Learned estimates of DFT results for real and hypothetical materials:

With ML-DFT-r2SCAN, we obtain for glassy (Al2O3)0.492(K2O)0.175(SiO2)0.2(SrO)0.133 (remark: a learned potential made the glass) a static dielectric constant of 7.48.